None of the values below was calculated or measured; each is a machine-learned estimate of what the named method would yield. Some random noise has been added.

The segregation energy (best interface site versus semiconductor bulk, negative values favour pile-up) that ML-r2SCAN assigns to the amorphous Sc0.9Si0.1O1.55/Ge(001) heterointerface hosting an interstitial Pt atom (remark: an idealized interface; a learned potential made the glass) is about -0.7 eV.
Going by ML-r2SCAN, the energy of segregation (dopant at the optimal interface site minus dopant in the semiconductor) for an interstitial Mn atom sitting between the ScIn3 film and the Si(001) surface (remark: an idealized interface) should be about -1.50 eV.
At the ML-r2SCAN level, the segregation energy (best interface site versus semiconductor bulk, negative values favour pile-up) for Sn on a host lattice site at the buried interface of Fe-covered Ge(110) (remark: an idealized interface) is about -0.6 eV.
Evaluating the segregation energy per dopant atom for the Al-on-Si substitution at the junction of amorphous ZrO1.71N0.19 and SiGe3(001) (remark: an idealized interface; a learned potential made the glass) with ML-r2SCAN gives about -0.5 eV.
The value we adopt for the ML-r2SCAN segregation energy (dopant energy at the best interface site minus that inside the semiconductor) of K on Si(111) with Cu at an interstitial site at the interface (remark: an idealized interface) is -0.7 eV.
Entry for the V3Pd (relaxed from COD 1523039)/Si(111) interface with the F_i defect (remark: an idealized interface): ML-r2SCAN dopant segregation energy = -2.07 eV.
ML-r2SCAN puts the segregation energy (dopant energy at the best interface site minus that inside the semiconductor) for the Mg/Si(110) interface with interstitial Ru (remark: an idealized interface) at -1.36 eV.
The short answer is that the ML-r2SCAN segregation energy (minimum dopant energy over interface sites minus its energy within the semiconductor) for Cl at an interstitial site where Cr meets SiGe(001) (remark: an idealized interface) is -1.76 eV.
Property: minimum segregation energy (interface minus semiconductor interior, at the most favourable site); system: the Ga-on-Si substitution placed at the TiPdGe-on-SiGe(001) interface (remark: an idealized interface); ML-r2SCAN value: about -0.62 eV.
According to ML-r2SCAN, the energy of segregation (dopant at the optimal interface site minus dopant in the semiconductor) for the N_i defect where PtSn meets Si(111) (remark: an idealized interface) equals about -0.63 eV.
